These calculated values have been blurred a little, so none is exact

Calculations on Ti on Hf's site next to Y on Zr's site in Hf0.5Zr0.5O2 in hafnia's polar orthorhombic form, with Hf and Zr in alternate (001) planes with approximate HSE06 yield a binding energy of the neutral pair of 0.17 eV.
Calculations on Sn replacing a Hf atom next to an O atom at an interstitial site in m-HfO2 with approximate HSE06 (remark: the host may rearrange around Sn_Hf–O_i(-4)) yield an energy lowering upon pairing, Sn_Hf(-2) + O_i(-2) → Sn_Hf–O_i(-4) of -0.13 eV.